Learned estimates of DFT results for real and hypothetical materials

Task: estimate the ML-DFT-r2SCAN result for Y2MgZrO6 in P21/c, no. 14.
Answer: shear modulus G 82 GPa